Estimated by a model fitted to DFT

We ran estimated r2SCAN+rVV10 on the PbS(111) (Fm-3m)/CaCd2Sb2(0001) (P-3m1) interface and found that its work of separation is 0.47 J/m². When the LaMg2(100) (Fd-3m)/GeTe(11-20) (R3m) interface is calculated with estimated r2SCAN+rVV10 (remark: this method failed a lab check: work of separation), the work of separation is 2.21 J/m². When P63/mmc La(0001) on I-42d ZnGeP2(110) is calculated with estimated r2SCAN+rVV10 (remark: this method failed a lab check: work of separation), the work of separation is 2.45 J/m². We ran estimated r2SCAN+rVV10 on the LaMg3(100) (Fm-3m)/Cu(111) (Fm-3m) interface and found that its work of separation is 2.28 J/m². When the NbSe3(001) (P21/m)/Au(100) (Fm-3m) interface is calculated with estimated r2SCAN+rVV10, the work of separation is 1.05 J/m². When Os(0001) on Ta-ended TaN(0001) (ε-TaN structure) is calculated with estimated r2SCAN+rVV10 (remark: this method has passed no lab check, and failed one on pairs that react), the work of separation is 6.62 J/m². We ran estimated r2SCAN+rVV10 on a film of Pb(001) on ZrSi(210) (remark: this method has passed no lab check, and failed one on pairs that react) and found that its work of separation is 1.29 J/m². We ran estimated r2SCAN+rVV10 on the W(100) (Pm-3n)/In(001) (I4/mmm) interface and found that its work of separation is 2.98 J/m². When the CaGeN2(100) (I-42d)/ZnWO4(110) (P2/c) interface is calculated with estimated r2SCAN+rVV10, the work of separation is 2.95 J/m². We ran estimated r2SCAN+rVV10 on the CaMoO4(001) (I41/a)/SrH2(100) (Pnma) interface and found that its work of separation is 0.99 J/m². When Fd-3m LuIr2(100) on Cmcm HfTe5(010) is calculated with estimated r2SCAN+rVV10, the work of separation is 1.71 J/m². We ran estimated r2SCAN+rVV10 on the LaZn(110) (Pm-3m)/CaCN2(01-12) (R-3m) interface (remark: this method failed a lab check: work of separation) and found that its work of separation is 1.14 J/m². We ran estimated r2SCAN+rVV10 on the Nb2AlC(0001) (P63/mmc)/Pt2Si(112) (I4/mmm) interface and found that its work of separation is 4.61 J/m². We ran estimated r2SCAN+rVV10 on the MnAl(001) (P4/mmm)/HfH2(101) (I4/mmm) interface and found that its work of separation is 2.88 J/m². When Fe(110) on MoO2(010) (tugarinovite structure) is calculated with estimated r2SCAN+rVV10 (remark: this method has passed no lab check, and failed one on pairs that react), the work of separation is 2.37 J/m². We ran estimated r2SCAN+rVV10 on P21/c MoO2(10-1) on P63/mmc WS2(0001) (remark: this method failed a lab check: work of separation) and found that its work of separation is 0.25 J/m². We ran estimated r2SCAN+rVV10 on the IrO2(100) (P42/mnm)/W(111) (Im-3m) interface and found that its work of separation is 4.38 J/m². We ran estimated r2SCAN+rVV10 on P63mc MoN(10-10) on I-42d MgGeAs2(100) (remark: this method failed a lab check: work of separation) and found that its work of separation is 2.03 J/m². When the Sc2C(10-10) (P-3m1)/Ba3As2O8(0001) (R-3m) interface is calculated with estimated r2SCAN+rVV10 (remark: this method failed a lab check: work of separation), the work of separation is 1.2 J/m². We ran estimated r2SCAN+rVV10 on the Ta2Ni(110) (I4/mcm)/V(100) (Im-3m) interface and found that its work of separation is 4.99 J/m². We ran estimated r2SCAN+rVV10 on I-42d CdSiAs2(110) on F-43m AlAs(110) and found that its work of separation is 1.63 J/m². We ran estimated r2SCAN+rVV10 on Sr(001) on N-ended MoN(11−20) (δ-MoN structure) (remark: this method has passed no lab check, and failed one on pairs that react) and found that its work of separation is 2.12 J/m². When the Cu2CdSiTe4(001) (I-42m)/TiPtGe(100) (F-43m) interface is calculated with estimated r2SCAN+rVV10, the work of separation is 1.55 J/m². We ran estimated r2SCAN+rVV10 on the PbClF(001) (P4/nmm)/LiI(100) (Fm-3m) interface and found that its work of separation is 0.6 J/m².